Machine-learning estimates, not calculations

2H-WSe2, substitutional Hf on the W sublattice paired with Nb in place of one W atom; surrogate HSE06 (remark: shallow levels aren't counted); ε(-1/-2) above the valence band maximum 0.64 eV
β-Ga2O3, interstitial Na paired with an O interstitial; surrogate HSE06; binding energy when E_F lies at the conduction band's bottom 1.56 eV
bixbyite In2O3, F substituting for O as a nearest neighbour of the Mn_i defect; ML-predicted HSE06 (remark: shallow levels aren't counted); +4/+3 level, VBM-referenced 0.91 eV
zinc-blende BAs, Y on B's site next to interstitial C; surrogate HSE06 (remark: shallow levels aren't counted); (+2/0) level measured from the valence band maximum 0.25 eV
CaF2 [Fm-3m], magnesium in place of one calcium atom beside beryllium at a calcium site; estimated HSE06; binding energy of the -1 complex 0.31 eV
cubic BN, nearest-neighbour configuration of Lu substituting for B and an interstitial Fe atom; surrogate HSE06 (remark: shallow levels aren't counted); thermodynamic +1/0 level above the valence band 4.05 eV
alpha-quartz SiO2, Ca on Si's site next to interstitial Na; ML-estimated HSE06; energy gain upon Ca_Si(+1) + Na_i(+1) → Ca_Si–Na_i(+2) 0.18 eV
GaN [P63mc], Cd migration by the vacancy mechanism, wurtzite, on Ga's site, paired with a vacancy of Ga, charge -4; estimated HSE06; kinetic barrier to long-range diffusion 2.24 eV
cubic GaP [F-43m], vanadium interstitial migration, zinc-blende, singly positive; surrogate r2SCAN meta-GGA; migration barrier 1.07 eV
SnO2 [P42/mnm], interstitial rhenium diffusion, rutile, charge +3; surrogate HSE06; energy barrier for diffusion (excluding formation) 1.67 eV
polar orthorhombic HfO2, complex of an Y_Hf substitution and an extra, interstitial cobalt atom; ML-HSE06; binding energy associated with Y_Hf(-1) + Co_i(+2) → Y_Hf–Co_i(+1) 0.52 eV
2H-MoS₂, O-for-S substitution next to a vanadium interstitial; ML-predicted HSE06; binding energy (positive if they attract) (O_S(0) + vanadium_i(0) → O_S–vanadium_i(0)) 0.22 eV
C [Fd-3m], vanadium (V, which isn't a vacancy) on C's site next to interstitial C; estimated HSE06; E<sub>bind</sub> (neutral pair from neutral constituents, > 0 is attractive) 3.48 eV
monoclinic ZrO2, La on Zr's site next to interstitial Cu; estimated HSE06; binding energy for all-neutral constituents 4.4 eV
LiTaO3 [R3c], interstitial Fe diffusion, rhombohedral, charge +3; estimated r2SCAN; diffusion barrier 2.13 eV
α-Al2O3, Ti_Al substitutional defect immediately neighbouring the C_i defect; ML-HSE06 (remark: shallow levels aren't counted); -2/-3 charge-state transition energy above the VBM 7.36 eV